Estimates, from a fitted model

Typical ML-estimated band gap of NaNb3(BiO3)4: 3.40 electron volts
Typical ML-estimated band gap of Cr2Mn2O7: 1.05 electron volts
Typical ML-estimated band gap of O7Rb4V2: 3.56 electron volts
Typical ML-estimated band gap of K2Na3SnI3Cl6: 2.82 electron volts
Typical ML-estimated band gap of CdGeK2S4: 3.42 electron volts
Typical ML-estimated band gap of Co0.92Rh0.08Si3P3: 1.39 electron volts
Typical ML-estimated band gap of AsSeSm: 1.39 electron volts
Typical ML-estimated band gap of Cs3Na6As3In4S18: 2.86 electron volts